Machine-learning estimates, not calculations

Formula, Method, Remark, Work of separation W_sep [J/m^2]
BaTiF₆(101̄0) grown on ZnAl₂S₄(100), ML-r²SCAN+rVV10, -, 0.58
NiSi₂(110) (fluorite type) with a Mo(110) overlayer, ML-r²SCAN+rVV10, "this method has passed no lab check, and failed one on pairs that react", 4.35